The (101) face of orthorhombic lithium nitridoferrate(III) (Li₃FeN₂) (P2₁2₁2₁) was studied in ML-r2SCAN meta-GGA, where its E_vac − E_VBM equals 2.67 eV.
The (10-12) face of trigonal NiBa₃As₂O₉ (P-3m1) was studied in ML-r2SCAN meta-GGA, where its E_vac − E_VBM equals 5.09 eV.
Within ML-r2SCAN+rVV10, the (102) face of tetragonal WZr₁₅O₃₂ (I-42m) is found to have an E_vac − E_VBM of 4.25 eV.
Within ML-r2SCAN meta-GGA, the (001) surface of Al2HfSe5 (Cmcm) is found to have an E_vac − E_VBM of 6.10 eV.
The (001) surface of Ca7Zn16GeSb16 (C2/m) was studied in ML-r2SCAN meta-GGA, where its E_vac − E_VBM equals 4.50 eV.
Within ML-r2SCAN+rVV10, the (010) face of monoclinic AlGaTeO₂ (Cc) is found to have an E_vac − E_VBM of 5.70 eV.
Within ML-r2SCAN+rVV10, the (110) face of tetragonal ZrCd₁₄Te₁₆ (I-42m) is found to have an E_vac − E_VBM of 5.52 eV.
The (110) surface of Ge2OS (P21/m) was studied in ML-r2SCAN meta-GGA, where its E_vac − E_VBM equals 5.25 eV.
Within ML-r2SCAN meta-GGA, the (11-20) face of rhombohedral Li₂Si₁₃C₁₃ (R3m) is found to have an E_vac − E_VBM of 5.04 eV.
The (010) face of triclinic C₈H₂CdCl₂O₄ (P-1) was studied in ML-r2SCAN meta-GGA, where its E_vac − E_VBM equals 6.47 eV.
Within ML-r2SCAN+rVV10, the (11-20) face of rhombohedral BaCs₄I₆ (R-3c) is found to have an E_vac − E_VBM of 5.69 eV.
Within ML-r2SCAN meta-GGA, the (001) face of tetragonal NiSrO₂ (P4/nmm) is found to have an E_vac − E_VBM of 2.78 eV.
The (001) face of monoclinic WHgCa₂O₆ (P2₁/c) was studied in ML-r2SCAN+rVV10, where its E_vac − E_VBM equals 5.59 eV.
Within ML-r2SCAN+U, the (121) surface of NaFeCuNiO4 (Pmm2) is found to have an E_vac − E_VBM of 4.63 eV.
Within ML-r2SCAN meta-GGA, the (0001) face of rhombohedral Rb₈C₂I₃Br₃ (R-3m) is found to have an E_vac − E_VBM of 4.25 eV.
The (010) face of monoclinic Cr₂As₄O₁₃ (P2₁/c) was studied in ML-r2SCAN+U, where its E_vac − E_VBM equals 7.42 eV.
The (111) face of orthorhombic Pr₂TiO₅ (Pbcn) was studied in ML-r2SCAN meta-GGA (remark: 4f levels left out), where its E_vac − E_VBM equals 5.87 eV.
Within ML-r2SCAN+rVV10, the (131) surface of C12H6O2Br4 (C2) is found to have an E_vac − E_VBM of 5.85 eV.
Within ML-r2SCAN+rVV10, the (0001) face of trigonal AlGa₅O₉ (P-3) is found to have an E_vac − E_VBM of 7.12 eV.
Within ML-r2SCAN+rVV10, the (100) surface of SnTe (Pnma) is found to have an E_vac − E_VBM of 4.39 eV.
Within ML-r2SCAN meta-GGA, the (30-1) surface of TaAsO5 (C2) is found to have an E_vac − E_VBM of 8.08 eV.
Within ML-r2SCAN meta-GGA, the (010) surface of Hg5ZnS6 (Cm) is found to have an E_vac − E_VBM of 5.89 eV.
Within ML-r2SCAN meta-GGA, the (001) face of monoclinic yttrium sesquisulfide (Y₂S₃) (C2/m) is found to have an E_vac − E_VBM of 6.14 eV.
The (100) face of monoclinic Bi₂ZnO₄ (C2/m) was studied in ML-r2SCAN meta-GGA, where its E_vac − E_VBM equals 5.03 eV.